Machine-learning estimates, not calculations

Compound & Method & Remark & Result \\
\hline
InTe(111) covered by Sn(110) & ML-predicted r2SCAN+rVV10 & - & ideal work of separation (W_sep) 0.84 J/m^2 \\
P4/nmm TaMoN(001) on P4/nmm BaHfN2(001) & ML-predicted r2SCAN+rVV10 & this method failed a lab check: work of separation & ideal work of separation (W_sep) 0.77 J/m^2 \\
Sb2Te3(0001) covered by GaP(111)B & ML-predicted r2SCAN+rVV10 & - & ideal work of separation (W_sep) 0.45 J/m^2 \\
Hf3Ge(100) covered by NbAs(001) & ML-predicted r2SCAN+rVV10 & - & ideal work of separation (W_sep) 4.1 J/m^2 \\
olivine-structured BeAl2O4(101)–CuZn(110) interface & ML-predicted r2SCAN+rVV10 & this method failed a lab check: a work of adhesion's change between two substrates & separation work 0.88 J/m^2 \\
B6O(10-11) covered by Mo2GaC(0001) & ML-predicted r2SCAN+rVV10 & this method failed a lab check: work of separation & ideal work of separation (W_sep) 4.22 J/m^2 \\
sinoite-structured Si2N2O(010)–Ta(110) interface & ML-predicted r2SCAN+rVV10 & this method failed its lab check & separation work 2.91 J/m^2 \\
Fd-3m ScNi2(111) on P3121 GaPO4(0001) & ML-predicted r2SCAN+rVV10 & this method failed a lab check: work of separation & ideal work of separation (W_sep) 3.75 J/m^2 \\